Surrogate-model predictions

Q: What does estimated HSE06 give for the first-neighbour pair formed by a vacant O site and P at a site normally held by O in monoclinic HfO2 (remark: shallow levels aren't counted)?
A: The transition level above valence band (+1/0) is 4.34 eV.